Calculated results with some random noise added

| formula | symmetry | system | method | remark | result |
|---|---|---|---|---|---|
| monoclinic HfO2 | P21/c | Si_Hf-Y_Hf pair | approximate HSE06 | the host may rearrange around Y_Hf(+1) | complex binding energy, Si_Hf(+1) + Y_Hf(+1) → Si_Hf–Y_Hf(+2) 0.94 eV |
| α-Al2O3 | - | Si on Al's site next to interstitial O | approximate HSE06 | - | energy gain upon Si_Al(+1) + O_i(+1) → Si_Al–O_i(+2) -0.39 eV |